ML-DFT-r2SCAN predicts that Be2Mo2BN5 (R3m) has a mean sound speed of 6.4 km/s.